Surrogate-model predictions

According to ML-estimated HSE06, Na substituting for Mo next to a missing Mo atom in 2H-MoS2 has a reaction energy gain for Na_Mo(-1) + v_Mo(-1) → Na_Mo–v_Mo(-2) of 1.94 eV.

According to surrogate HSE06, N at a Ge site next to a Li_i interstitial in germanium has a defect-pair binding energy for N_Ge(-1) + Li_i(+1) → N_Ge–Li_i(0) of 0.98 eV.

According to estimated HSE06, As on O's site next to Ge on Zr's site in HfZrO4 (Pc) (an ordered alloy) has a binding energy of the +7 complex of 1.61 eV.

At the surrogate HSE06 level, silver on the silicon site paired with a cobalt atom at an interstitial site in silicon shows a defect-pair binding energy for Ag_Si(-1) + Co_i(+1) → Ag_Si–Co_i(0) of 1.1 eV.

According to surrogate HSE06, a nearest-neighbor pair of carbon on the silicon site and carbon replacing a nitrogen atom in β-Si3N4 has a fixed-charge binding energy for C_N(+1) + C_Si(0) → C_N–C_Si(+1) of 2.2 eV.

At the ML-predicted HSE06 level, Sc on Ca's site next to interstitial O in CaF2 (Fm-3m) shows a binding energy for Sc_Ca(+1) + O_i(-1) → Sc_Ca–O_i(0) of 0.78 eV.

At the ML-predicted HSE06 level, a complex of a nitrogen atom occupying an oxygen site and scandium substituting for hafnium in monoclinic HfO2 shows a binding energy associated with N_O(+2) + Sc_Hf(-1) → N_O–Sc_Hf(+1) of 0.81 eV.

According to surrogate HSE06, Mg substituting for Zr paired with a Cu atom at an interstitial site in baddeleyite (ZrO2) has a binding energy of the neutral pair of 6.06 eV.